Estimated by a model fitted to DFT

formula & case & theory & result \\
\hline
polar orthorhombic HfO2 & first-neighbour pair formed by the Sr_Hf substitutional defect and one Fe atom in an interstitial position & surrogate HSE06 & binding energy (positive if they attract) (Sr_Hf(-2) + Fe_i(+1) → Sr_Hf–Fe_i(-1)) 0.7 eV \\
baddeleyite (ZrO2) & nearest-neighbour configuration of In substituting for Zr and Sc substituting for Zr & ML-estimated HSE06 & energy gain upon In_Zr(-1) + Sc_Zr(-1) → In_Zr–Sc_Zr(-2) -0.14 eV \\
wurtzite GaN & nearest-neighbour pair of one Si atom in place of a host N atom and Be at an interstitial site & estimated HSE06 & fixed-charge binding energy for Si_N(+1) + Be_i(+2) → Si_N–Be_i(+3) -0.32 eV \\
α-Al2O3 & yttrium on the aluminum site beside an oxygen atom occupying an aluminum site & estimated HSE06 & fixed-charge binding energy (q = 0) 1.02 eV \\
β-Ga2O3 & Mn on Ga's site next to a vacancy of Ga & ML-predicted HSE06 & binding energy (attraction positive) for Mn_Ga(+1) + v_Ga(0) → Mn_Ga–v_Ga(+1) 0.65 eV \\